Estimated by a model fitted to DFT

{"formula": "α-GaN", "case": "Mnᵢ–Zr_Ga complex", "xc": "ML-estimated HSE", "association energy (positive if bound) for Fermi energy at the valence band edge [eV]": -1.38}
{"formula": "monoclinic HfO2", "sg": "P21/c", "case": "N on O's site next to interstitial N", "xc": "surrogate HSE", "association energy (positive if bound) for neutral defects [eV]": 2.47}